Neural-network predictions:

CsNH2SO3 (P21/c) by ML-r²SCAN => E_form -1.26 eV/atom
RbNbO2F2 (Cc) by ML-r²SCAN+rVV10 => E_form -3.14 eV/atom
stillwellite-type BaBPO5 by ML-r²SCAN => E_form -2.91 eV/atom
PdPtAg (P3m1) by ML-r²SCAN => E_form -0.04 eV/atom
CaAl2Ir2O7 (P63/m) by ML-HSE => E_form -2.09 eV/atom
ScMgCu (P-62m) by ML-r²SCAN => E_form -0.14 eV/atom
ScAu2 (I4/mmm) by ML-r²SCAN+rVV10 => E_form -0.88 eV/atom
Na9Ta3Si6Ge9Mo2O48 (P63mc) by ML-BEEF-vdW => E_form -2.25 eV/atom
Pt2GaCo3 (Pmc21) by ML-r²SCAN => E_form -0.20 eV/atom
C14H26Cl4Hg2I2O4P2S2 (P-1) by ML-r²SCAN+rVV10 => E_form -0.36 eV/atom
SmPtGa (Pnma) by ML-r²SCAN => E_form -1.16 eV/atom
C2H4N2O2 (P21/c) by ML-r²SCAN+rVV10 => E_form -0.42 eV/atom
HgGe3O4 (Fm-3m) by ML-HSE => E_form -1.00 eV/atom
Mn5Co3 (Im-3m) by ML-GGA-PBEsol => E_form 0.08 eV/atom
Ni3SnC (Pm-3m) by ML-r²SCAN => E_form 0.07 eV/atom
BaY2ScGa (I4mm) by ML-r²SCAN => E_form -0.19 eV/atom
C12H12CdN12 (P-1) by ML-r²SCAN+rVV10 => E_form 0.07 eV/atom
NbBe8Sn7Sb16 (I-4) by ML-r²SCANh => E_form -0.02 eV/atom
LaAsO4 (Cmcm) by ML-HSE => E_form -2.45 eV/atom
NaTl2PaS4 (P2/m) by ML-r²SCAN+rVV10 => E_form -1.27 eV/atom
K4SrCd3Cl4F8 (P-1) by ML-r²SCAN => E_form -2.67 eV/atom
Ti2ReN4 (Imma) by ML-r²SCAN => E_form -1.10 eV/atom
Y3Se2 (R-3m) by ML-r²SCAN+rVV10 => E_form -1.65 eV/atom
Pb2MgSrO6 (P21/c) by ML-r²SCAN0 => E_form -1.80 eV/atom